Estimated by a model fitted to DFT

Task: estimate the ML-r2SCAN result for V_Te-mediated F_Te diffusion in zinc-blende cadmium telluride [F-43m] (1+ charge state).
Answer: migration barrier 1.63 eV

Task: estimate the ML-r2SCAN result for As diffusing interstitially in orthorhombic yttrium fluoride [Pnma] (5+ charge state).
Answer: migration barrier 2.37 eV

Q: What does surrogate r2SCAN give for Pt diffusing interstitially in rhombohedral lanthanum aluminate [R-3c] (neutral charge state)?
A: The migration barrier is 1.49 eV.

Q: What does estimated r2SCAN give for P diffusing interstitially in corundum alumina [R-3c] (3+ charge state)?
A: The migration barrier is 2.85 eV.

Q: What does ML-predicted HSE06 give for Ga migration by the vacancy mechanism in C [Fd-3m] (diamond-cubic, on C's site, paired with a vacancy of C, charge -1)?
A: The migration barrier is 9.14 eV.

Task: estimate the ML-predicted r2SCAN result for In diffusing interstitially in diamond-cubic silicon [Fd-3m] (3+ charge state).
Answer: migration barrier 1.36 eV

Task: estimate the ML-estimated r2SCAN result for Mn diffusing interstitially in rhombohedral lithium tantalate [R3c] (neutral charge state).
Answer: migration barrier 0.92 eV

Q: What does ML-predicted HSE06 give for Br migration by the vacancy mechanism in GeO2 [P3121] (α-quartz, on O's site, paired with a vacancy of O, charge +3)?
A: The migration barrier is 2.71 eV.

Task: estimate the ML-predicted r2SCAN result for V_Ge-mediated Pd_Ge diffusion in diamond-cubic germanium [Fd-3m] (2- charge state).
Answer: migration barrier 1.03 eV

Q: What does surrogate r2SCAN give for V_Ga-mediated Ni_Ga diffusion in wurtzite gallium nitride [P63mc] (2- charge state)?
A: The migration barrier is 2.25 eV.

Q: What does ML-predicted r2SCAN give for C migration by the interstitial mechanism in ZnTe [F-43m] (zinc-blende, charge -2)?
A: The migration barrier is 0.84 eV.

Q: What does estimated HSE06 give for N migration by the interstitial mechanism in HfSiO4 [I41/amd] (zircon-type, charge +1)?
A: The migration barrier is 2.02 eV.

Q: What does ML-predicted r2SCAN give for Sr diffusing interstitially in bixbyite indium oxide [Ia-3] (2+ charge state)?
A: The migration barrier is 1.79 eV.

Q: What does surrogate r2SCAN give for Si diffusing interstitially in zinc-blende gallium arsenide [F-43m] (2- charge state)?
A: The migration barrier is 0.85 eV.

Task: estimate the surrogate HSE06 result for Ta migration by the vacancy mechanism in Ga2O3 [C2/m] (β-phase, on Ga's site, paired with a vacancy of Ga, charge -3).
Answer: migration barrier 2.54 eV

Q: What does ML-r2SCAN give for Re diffusing interstitially in β-silicon nitride [P63/m] (neutral charge state)?
A: The migration barrier is 0.78 eV.